1. Ga4Pt5Pd4 (I4/m), (120) face: ML-r²SCAN E_vac − EF 4.88 eV